Source of all values: a machine-learned model estimating the named method's output, not calculations or measurements. Some random noise has been added.

Estimated work of separation after relaxation for the Bi (0001)/La<sub>2</sub>O<sub>3</sub> (0001) junction incorporating 11.6 F atoms per square nanometre (remark: this method failed a lab check: a work of adhesion's change between two substrates) (ML-predicted r²SCAN+rVV10): 1.6 J/m^2.
When Pd (001)/MoO<sub>2</sub> (100) with Al at 9.7 atoms per nm² between film and substrate (remark: not checked against measurements) is treated with ML-predicted DFT (r2SCAN), the work of adhesion (energy per area to part the interface into relaxed surfaces, leaving the impurity where the energy is lower) is 2.0 J/m^2.
ML-predicted r²SCAN+rVV10 predicts the work of separation for Au (001) in contact with IrSi (011) across an interface containing 3.4e14 C atoms per square centimetre (remark: this method has passed no lab check, and failed one on pairs that react) to be about 2.4 J/m^2.
ML-predicted DFT (r2SCAN) predicts the interfacial work of separation for the Be (0001)/MgF<sub>2</sub> (101) boundary decorated with a sheet density of 1.1e15 Zr atoms per cm² (remark: not checked against measurements) to be 0.99 J/m^2.
ML-predicted DFT (r2SCAN) puts the relaxed work of separation (impurity left on the energetically preferred surface) for the Au (001)/NiSi (011) boundary decorated with Cl at 0.50 monolayer coverage (remark: not checked against measurements) at 0.1 J/m^2.
Within ML-predicted r²SCAN+rVV10, the relaxed work of separation (impurity left on the energetically preferred surface) for the Cr (110)-on-baddeleyite-type ZrO<sub>2</sub> (111) interface carrying 10.1 atoms/nm² of H (remark: this method failed a lab check: a work of adhesion's change between two substrates) comes to 1.11 J/m^2.
Note on Cu (001) bonded to TiSi-terminated Ti<sub>5</sub>Si<sub>3</sub> (10-11) with C at a coverage of 0.89 ML in between (remark: this method has passed no lab check, and failed one on pairs that react): film-substrate work of separation (including relaxation, with the impurity remaining on the surface where it is more stable) with ML-predicted r²SCAN+rVV10 is 2.3 J/m^2.
